Estimates, from a fitted model

Columns: ML-estimated out-of-plane lattice constant [Å]; ML-estimated volume modulus [GPa]; ML-estimated heat of formation [eV/atom]
trigonal KErCl<sub>4</sub> (P3<sub>1</sub>): 12.1 18.4 -2.51
Mg3Be6B5O16F (P63/m): 8.2 132 -3.02
SrBeBi2 (I4/mmm): 14.2 39.6 -0.46
tetragonal NaV<sub>3</sub>Cd<sub>4</sub>O<sub>12</sub> (I-42d): 9.5 100 -2.03
tetragonal KHg<sub>2</sub>As<sub>2</sub> (I4/mmm): 12.6 32.0 -0.23
LiGe0.53Bi0.47 (P63/mmc): 7.8 37.2 -0.40
tetragonal KSb<sub>0.02</sub>Nb<sub>0.98</sub>Ge<sub>2</sub>O<sub>7</sub> (P4bm): 8.7 65 -2.27
Li2HgO2 (I4/mmm): 12.7 53 -1.48